Output of a DFT surrogate for real and hypothetical materials (not first-principles results).

[ML-r2SCAN and HSE06] CuAlO(PO4) (Pnma, No. 62): static dielectric constant ε0 = 6.33
[ML-DFT (r2SCAN)] PtCo3Be2 (P-3): modulus of elasticity in shear = 94 GPa
[ML-r2SCAN+rVV10] GeO (Pnma): hole effective mass = 0.91 mₑ
[ML-r2SCAN with HSE06's shift] a-Ti0.76Sr0.11Sc0.08Zr0.05Ox (remark: a learned potential made the glass; this method failed a lab check): estimated Tauc bandgap Eg = 4.17 eV
[ML-r2SCAN with HSE06 band edges] ZnO(0001) with a NbO overlayer (remark: this method failed a lab check): n-type Schottky barrier = -0.54 eV
[ML-DFT (r2SCAN)] crystalline NbRu on a-HfO2 (remark: a learned potential made the glass; this method failed a lab check): effective work function = 4.07 eV
[an ML model of a dielectric-dependent hybrid with spin–orbit coupling] Sr0.5Ba0.5TiO3/Y0.5La0.5ScO3 heterojunction, coherently strained to (001)-oriented AgNbO3 (remark: this method failed a lab check): VBM of Ba0.5Sr0.5TiO3 relative to La0.5Y0.5ScO3 = 0.27 eV
[ML-evGW0] K2Ti2Sn2O7 (P-3m1, No. 164): estimated bandgap energy = 4.65 eV
[ML-DFT (r2SCAN)] ScAgAlSn (Pmmm, No. 47), (011) surface: surface energy = 1.06 J/m2
[ML-r2SCAN+rVV10] amorphous Zn0.61Mg0.19Al0.2O1.1 (remark: a learned potential made the glass): mass density = 4.47 g/cm³
[ML-DFT (r2SCAN)] Ac3Ga2Co9Si6Ni3 (Cm, No. 8), (51-2) surface: surface energy = 1.50 J/m2
[ML-r2SCAN+rVV10] In5Ti2Te2 (P4/nmm, No. 129), (110) surface: vacuum work function = 4.10 eV
[ML-r2SCAN+U] CdTe4Rh2S2O17 (C2/m, No. 12): compression modulus = 51.2 GPa
[ML-DFT (r2SCAN)] ScAlSi (Pnma, No. 62), (101) surface: surface energy = 1.25 J/m2
[ML-DFT (r2SCAN)] PdGa5 (I4/mcm, No. 140), interchange of one Ga atom and one Pd atom, charge: 0: E_f (close antisite pair) = 1.05 eV
[ML-r2SCAN+U] BMg2O4 (Fd-3m): plasma energy ħω_p = 1.60 eV
[ML-DFT (r2SCAN)] La4BiTe3 (I4/mmm, No. 139), (001) surface: surface energy = 0.49 J/m2
[ML-DFT (r2SCAN)] Gd2B2IrPt4Rh4 (I4/mmm, No. 139): plasma energy ħω_p = 3.91 eV
[ML-DFT (r2SCAN)] Be15AlSb5O28 (R3m, No. 160): hole effective mass = 4.3 mₑ
[ML-r2SCAN+rVV10] Cu2HfBr6 (P4/nmm): compression modulus = 18.9 GPa
[ML-r2SCAN with HSE06's shift] amorphous B40Si38P22 oxide (remark: a learned potential made the glass; this method failed a lab check): estimated Tauc bandgap Eg = 7.83 eV
[ML-r2SCAN+rVV10 with HSE06 band edges] RbAuSe (Cmcm), Rb vacancy (remark: further charges may be stable): (1-/0) acceptor level above the valence band = 0.37 eV
[ML-r2SCAN+rVV10] Be3SrTe4 (R3m, No. 160), neutral Te vacancy (V_Te), Te-rich: defect formation enthalpy ΔHf = 3.22 eV
[ML-DFT (r2SCAN)] silicon in hexagonal close-packed cobalt at 900 K: grain boundary segregation free energy = -0.25 eV